Machine-learning estimates for possibly hypothetical materials.

ML-r²SCAN gives the (131) surface of LiBiBr4 (C2/m) a γ_surf of 0.09 J m-2. ML-r²SCAN predicts that Y3LiPt2Sn3 (P-62m, No. 189) has an intrinsic resistivity at 300 K of 33.6 micro-ohm cm. ML-r2SCAN+rVV10 predicts that a (3 1 0)-oriented surface of Mg3PbN (Pm-3m, No. 221) has an electron work function of 3.77 eV. ML-HSE06 predicts that K3NaZr2S6 (C2/m, No. 12) has an estimated energy band gap of 2.81 eV. ML-r²SCAN predicts that LiScPbSiN4 (I-4, No. 82) has an estimated energy band gap of 1.83 eV. ML-r²SCAN gives paired Al-on-Au and Au-on-Al antisites in Ca3Hf3Al4Ga4Au8 (Fmm2, No. 42) (charge: 0) an antisite pair formation energy (nearby sites) of 0.48 eV. ML-BEEF-vdW, on RPBE's structures gives a (0001)-oriented surface of SrMg6Zn4 (P-6m2, No. 187) a BEEF-vdW-computed energy of adsorption for HCOO of -3.09 eV. ML-r2SCAN+rVV10 with HSE06 band edges predicts that monolayer α-In2Se3 (octahedral In down) on Zn(0001) (remark: this method failed a lab check) has an electron injection barrier of -0.52 eV. ML-r²SCAN gives Sc24Sb8PdW3 (P-62m, No. 189) a bulk elastic modulus of 83 GPa. ML-r2SCAN+rVV10 predicts that BL WAg2Se4 (remark: this method failed a lab check) has a reversible work of separation per unit interface area of 0.280 J m-2. ML-r²SCAN gives H-terminated diamond(001) with a Hf2Si overlayer an interface energy per unit area of 2.34 J m-2. ML-r²SCAN gives NiPdIn4 (I4/mcm) a bulk elastic modulus of 91 GPa. ML-HSE06 + spin-orbit coupling predicts that GaAs0.4375P0.5625/Al0.0625Ga0.9375As0.75Sb0.25 on Al0.875Ga0.125P(001) (remark: this method failed a lab check) has a conduction band offset E_c(second layer) − E_c(first layer) of -0.23 eV. an ML model of a dielectric-dependent hybrid + spin-orbit coupling predicts that SrZrO3/LaAl0.5Sc0.5O3 on Sr0.5Pb0.5SnO3(001) (remark: this method failed a lab check) has a valence band offset E_v(first layer) − E_v(second layer) of -0.54 eV. ML-r2SCAN+rVV10 with HSE06 band edges gives a missing Sr atom in Sr3As14 (P2_1/c, No. 14) (in the growth environment that most promotes this defect) (remark: further charges may be stable) a defect formation enthalpy with the Fermi energy at midgap of 1.39 eV. ML-r2SCAN+rVV10 with HSE06 band edges predicts that a C2/m Ni3Sn4(001)/P2_12_12_1 As2O5(100) Schottky contact (remark: this method failed a lab check) has an electron injection barrier of 0.14 eV.